ML estimates for known or invented materials (not simulated directly).

With ML-HSE06 + spin-orbit coupling, we obtain for Zn0.6875Cd0.3125Se/Zn0.5625Cd0.1875Mg0.25S0.4375Se0.125Te0.4375 on MgS0.4375Se0.5625(001) (remark: this method failed a lab check) a barrier height for electrons going from Zn$_{0.6875}$Cd$_{0.3125}$Se to Zn$_{0.5625}$Cd$_{0.1875}$Mg$_{0.25}$S$_{0.4375}$Se$_{0.125}$Te$_{0.4375}$ of 0.45 eV.

Calculations on the In$_x$Ga$_{1-x}$Sb (x = 0.5)/Al$_x$Ga$_{1-x}$Sb (x = 0.625) heterojunction, (001) orientation, at the in-plane lattice constant of GaSb with ML-HSE06 + spin-orbit coupling (remark: this method failed a lab check) yield a barrier height for electrons going from In$_{0.5}$Ga$_{0.5}$Sb to Al$_{0.625}$Ga$_{0.375}$Sb of 0.56 eV.

With ML-HSE06 + spin-orbit coupling, we obtain for the In$_{0.75}$Al$_{0.25}$As$_{0.875}$Sb$_{0.125}$/CdS$_{1-x}$Te$_x$ (x = 0.1875) heterojunction, (001) orientation, at the in-plane lattice constant of InP (remark: this method failed a lab check) a barrier height for electrons going from In$_{0.75}$Al$_{0.25}$As$_{0.875}$Sb$_{0.125}$ to CdS$_{0.8125}$Te$_{0.1875}$ of -0.11 eV.

Calculations on the Al$_x$Ga$_{1-x}$As (x = 0.875)/gallium phosphide heterojunction, (001) orientation, at the in-plane lattice constant of GaAs with ML-HSE06 + spin-orbit coupling (remark: this method failed a lab check) yield a barrier height for electrons going from Al$_{0.875}$Ga$_{0.125}$As to GaP of -0.14 eV.

Calculations on the Si$_{1-x}$Ge$_x$ (x = 0.5)/Si$_{1-x}$Ge$_x$ (x = 0.84375) heterojunction, (001) orientation, at the in-plane lattice constant of Si$_{0.25}$Ge$_{0.75}$ with ML-HSE06 + spin-orbit coupling (remark: this method failed a lab check) yield a barrier height for electrons going from Si$_{0.5}$Ge$_{0.5}$ to Si$_{0.15625}$Ge$_{0.84375}$ of 0.32 eV.

With ML-HSE06 + spin-orbit coupling, we obtain for the gallium arsenide/Ge$_{1-x}$Sn$_x$ (x = 0.125) heterojunction, (001) orientation, at the in-plane lattice constant of Si$_{0.25}$Ge$_{0.75}$ (remark: this method failed a lab check) a barrier height for electrons going from GaAs to Ge$_{0.875}$Sn$_{0.125}$ of -0.09 eV.

With ML-HSE06 + spin-orbit coupling, we obtain for the In$_x$Ga$_{1-x}$As (x = 0.4375)/InAs$_{1-x}$P$_x$ (x = 0.375) heterojunction, (110) orientation, at the in-plane lattice constant of InAs (remark: this method failed a lab check) a barrier height for electrons going from In$_{0.4375}$Ga$_{0.5625}$As to InAs$_{0.625}$P$_{0.375}$ of 0.21 eV.

With ML-HSE06 + spin-orbit coupling, we obtain for the GaAs$_{1-x}$Sb$_x$ (x = 0.9375)/In$_{0.25}$Al$_{0.75}$As$_{0.5625}$Sb$_{0.4375}$ heterojunction, (001) orientation, at the in-plane lattice constant of InP (remark: this method failed a lab check) a barrier height for electrons going from GaAs$_{0.0625}$Sb$_{0.9375}$ to In$_{0.25}$Al$_{0.75}$As$_{0.5625}$Sb$_{0.4375}$ of 0.11 eV.

Calculations on InP/Al0.125Ga0.875As on GaAs(001) with ML-HSE06 + spin-orbit coupling (remark: this method failed a lab check) yield a barrier height for electrons going from InP to Al$_{0.125}$Ga$_{0.875}$As of 0.23 eV.

With ML-HSE06 + spin-orbit coupling, we obtain for the In$_{0.125}$Al$_{0.6875}$Ga$_{0.1875}$N/Mg$_x$Zn$_{1-x}$O (x = 0.375) heterojunction, (0001) orientation, at the in-plane lattice constant of GaN (remark: this method failed a lab check) a barrier height for electrons going from In$_{0.125}$Al$_{0.6875}$Ga$_{0.1875}$N to Mg$_{0.375}$Zn$_{0.625}$O of -0.26 eV.

With ML-HSE06 + spin-orbit coupling, we obtain for the GaP$_{1-x}$Sb$_x$ (x = 0.3125)/GaAs$_{1-x}$Sb$_x$ (x = 0.125) heterojunction, (001) orientation, at the in-plane lattice constant of GaAs (remark: this method failed a lab check) a barrier height for electrons going from GaP$_{0.6875}$Sb$_{0.3125}$ to GaAs$_{0.875}$Sb$_{0.125}$ of -0.36 eV.

Calculations on the In$_{0.8125}$Ga$_{0.1875}$As$_{0.625}$Sb$_{0.375}$/Al$_{0.8125}$Ga$_{0.1875}$As$_{0.0625}$Sb$_{0.9375}$ heterojunction, (001) orientation, at the in-plane lattice constant of GaSb with ML-HSE06 + spin-orbit coupling (remark: this method failed a lab check) yield a barrier height for electrons going from In$_{0.8125}$Ga$_{0.1875}$As$_{0.625}$Sb$_{0.375}$ to Al$_{0.8125}$Ga$_{0.1875}$As$_{0.0625}$Sb$_{0.9375}$ of 1.20 eV.

Calculations on the germanium/Si$_{1-x}$Ge$_x$ (x = 0.0625) heterojunction, (001) orientation, at the in-plane lattice constant of GaP with ML-HSE06 + spin-orbit coupling (remark: this method failed a lab check) yield a barrier height for electrons going from Ge to Si$_{0.9375}$Ge$_{0.0625}$ of -0.41 eV.

With ML-HSE06 + spin-orbit coupling, we obtain for the In$_{0.375}$Ga$_{0.625}$As$_{0.875}$Sb$_{0.125}$/InAs$_{0.6875}$P$_{0.0625}$Sb$_{0.25}$ heterojunction, (001) orientation, at the in-plane lattice constant of InP (remark: this method failed a lab check) a barrier height for electrons going from In$_{0.375}$Ga$_{0.625}$As$_{0.875}$Sb$_{0.125}$ to InAs$_{0.6875}$P$_{0.0625}$Sb$_{0.25}$ of -0.10 eV.

Calculations on the InAs$_{1-x}$P$_x$ (x = 0.75)/In$_x$Al$_{1-x}$As (x = 0.8125) heterojunction, (001) orientation, at the in-plane lattice constant of InP with ML-HSE06 + spin-orbit coupling (remark: this method failed a lab check) yield a barrier height for electrons going from InAs$_{0.25}$P$_{0.75}$ to In$_{0.8125}$Al$_{0.1875}$As of -0.09 eV.

Calculations on In0.1875Al0.125Ga0.6875As0.5P0.5/Al0.625Ga0.375As0.5P0.5 on GaAs(001) with ML-HSE06 + spin-orbit coupling (remark: this method failed a lab check) yield a barrier height for electrons going from In$_{0.1875}$Al$_{0.125}$Ga$_{0.6875}$As$_{0.5}$P$_{0.5}$ to Al$_{0.625}$Ga$_{0.375}$As$_{0.5}$P$_{0.5}$ of -0.15 eV.

With ML-HSE06 + spin-orbit coupling, we obtain for the In$_{0.1875}$Ga$_{0.8125}$As$_{0.25}$Sb$_{0.75}$/In$_{0.375}$Al$_{0.5}$Ga$_{0.125}$As heterojunction, (001) orientation, at the in-plane lattice constant of InP (remark: this method failed a lab check) a barrier height for electrons going from In$_{0.1875}$Ga$_{0.8125}$As$_{0.25}$Sb$_{0.75}$ to In$_{0.375}$Al$_{0.5}$Ga$_{0.125}$As of -0.04 eV.

Calculations on the Al$_x$Ga$_{1-x}$P (x = 0.625)/In$_{0.0625}$Al$_{0.375}$Ga$_{0.5625}$As heterojunction, (001) orientation, at the in-plane lattice constant of In$_{0.0625}$Ga$_{0.9375}$As with ML-HSE06 + spin-orbit coupling (remark: this method failed a lab check) yield a barrier height for electrons going from Al$_{0.625}$Ga$_{0.375}$P to In$_{0.0625}$Al$_{0.375}$Ga$_{0.5625}$As of 0.41 eV.

Calculations on the Zn$_x$Cd$_{1-x}$Se (x = 0.375)/In$_{0.25}$Ga$_{0.75}$As$_{0.5625}$Sb$_{0.4375}$ heterojunction, (001) orientation, at the in-plane lattice constant of InP with ML-HSE06 + spin-orbit coupling (remark: this method failed a lab check) yield a barrier height for electrons going from Zn$_{0.375}$Cd$_{0.625}$Se to In$_{0.25}$Ga$_{0.75}$As$_{0.5625}$Sb$_{0.4375}$ of 0.15 eV.

Calculations on the AlAs$_{1-x}$Sb$_x$ (x = 0.375)/In$_x$Ga$_{1-x}$P (x = 0.875) heterojunction, (001) orientation, at the in-plane lattice constant of InAs with ML-HSE06 + spin-orbit coupling (remark: this method failed a lab check) yield a barrier height for electrons going from AlAs$_{0.625}$Sb$_{0.375}$ to In$_{0.875}$Ga$_{0.125}$P of -0.53 eV.

With ML-HSE06 + spin-orbit coupling, we obtain for In0.4375Ga0.5625As/In0.25Ga0.75As0.5Sb0.5 on AlP0.5Sb0.5(001) (remark: this method failed a lab check) a barrier height for electrons going from In$_{0.4375}$Ga$_{0.5625}$As to In$_{0.25}$Ga$_{0.75}$As$_{0.5}$Sb$_{0.5}$ of 0.34 eV.

Calculations on the GaAs$_{1-x}$P$_x$ (x = 0.1875)/magnesium sulfide heterojunction, (110) orientation, at the in-plane lattice constant of GaAs with ML-HSE06 + spin-orbit coupling (remark: this method failed a lab check) yield a barrier height for electrons going from GaAs$_{0.8125}$P$_{0.1875}$ to MgS of 0.48 eV.

Calculations on GaSb/Hg0.3125Zn0.125Cd0.375Mg0.1875Se on AlSb(001) with ML-HSE06 + spin-orbit coupling (remark: this method failed a lab check) yield a barrier height for electrons going from GaSb to Hg$_{0.3125}$Zn$_{0.125}$Cd$_{0.375}$Mg$_{0.1875}$Se of -0.65 eV.

With ML-HSE06 + spin-orbit coupling, we obtain for GaAs/Si0.9375Sn0.0625 on GaP(001) (remark: this method failed a lab check) a barrier height for electrons going from GaAs to Si$_{0.9375}$Sn$_{0.0625}$ of -0.56 eV.

Calculations on the Al$_x$Ga$_{1-x}$Sb (x = 0.875)/In$_{0.5}$Al$_{0.4375}$Ga$_{0.0625}$As heterojunction, (110) orientation, at the in-plane lattice constant of Zn$_{0.0625}$Cd$_{0.9375}$Se with ML-HSE06 + spin-orbit coupling (remark: this method failed a lab check) yield a barrier height for electrons going from Al$_{0.875}$Ga$_{0.125}$Sb to In$_{0.5}$Al$_{0.4375}$Ga$_{0.0625}$As of -0.94 eV.

With ML-HSE06 + spin-orbit coupling, we obtain for the Al$_x$Ga$_{1-x}$As (x = 0.25)/GaAs$_{1-x}$Sb$_x$ (x = 0.1875) heterojunction, (110) orientation, at the in-plane lattice constant of In$_{0.3125}$Al$_{0.6875}$As (remark: this method failed a lab check) a barrier height for electrons going from Al$_{0.25}$Ga$_{0.75}$As to GaAs$_{0.8125}$Sb$_{0.1875}$ of -0.11 eV.

With ML-HSE06 + spin-orbit coupling, we obtain for the Al$_{0.375}$Ga$_{0.625}$As$_{0.5}$Sb$_{0.5}$/Al$_x$Ga$_{1-x}$Sb (x = 0.625) heterojunction, (001) orientation, at the in-plane lattice constant of InP (remark: this method failed a lab check) a barrier height for electrons going from Al$_{0.375}$Ga$_{0.625}$As$_{0.5}$Sb$_{0.5}$ to Al$_{0.625}$Ga$_{0.375}$Sb of 0.06 eV.

Calculations on the Ge$_{1-x}$Sn$_x$ (x = 0.125)/Si$_{1-x}$Ge$_x$ (x = 0.375) heterojunction, (001) orientation, at the in-plane lattice constant of Si$_{0.65625}$Ge$_{0.34375}$ with ML-HSE06 + spin-orbit coupling (remark: this method failed a lab check) yield a barrier height for electrons going from Ge$_{0.875}$Sn$_{0.125}$ to Si$_{0.625}$Ge$_{0.375}$ of -0.16 eV.

Calculations on the germanium/magnesium selenide heterojunction, (001) orientation, at the in-plane lattice constant of InAs with ML-HSE06 + spin-orbit coupling (remark: this method failed a lab check) yield a barrier height for electrons going from Ge to MgSe of 1.00 eV.

Calculations on the gallium antimonide/CdS$_{1-x}$Se$_x$ (x = 0.9375) heterojunction, (001) orientation, at the in-plane lattice constant of ZnTe with ML-HSE06 + spin-orbit coupling (remark: this method failed a lab check) yield a barrier height for electrons going from GaSb to CdS$_{0.0625}$Se$_{0.9375}$ of -0.70 eV.

Calculations on the indium arsenide/In$_{0.25}$Al$_{0.75}$As$_{0.5625}$Sb$_{0.4375}$ heterojunction, (001) orientation, at the in-plane lattice constant of GaAs with ML-HSE06 + spin-orbit coupling (remark: this method failed a lab check) yield a barrier height for electrons going from InAs to In$_{0.25}$Al$_{0.75}$As$_{0.5625}$Sb$_{0.4375}$ of 0.75 eV.

With ML-HSE06 + spin-orbit coupling, we obtain for the Al$_x$Ga$_{1-x}$As (x = 0.8125)/GaAs$_{1-x}$P$_x$ (x = 0.0625) heterojunction, (001) orientation, at the in-plane lattice constant of InP (remark: this method failed a lab check) a barrier height for electrons going from Al$_{0.8125}$Ga$_{0.1875}$As to GaAs$_{0.9375}$P$_{0.0625}$ of -0.41 eV.